ML-r2SCAN gives Na$_6$Ti$_2$Si$_2$Te$_7$O$_4$ in No. 31 an electron effective mass of 2.9 m_e.
ML-r2SCAN gives TbLiGe in P63mc a modulus of elasticity in shear of 53 GPa.
ML-r2SCAN+rVV10 predicts that the Ce(001)–Nb$_2$O$_5$(111) interface (remark: this method failed a lab check) has a work of separation of 2.57 J m⁻².
ML-r2SCAN+U predicts that Ca2GeTaO6 in P21/m (remark: without LO-TO splitting) has a highest Γ-point phonon frequency of 822 1/cm.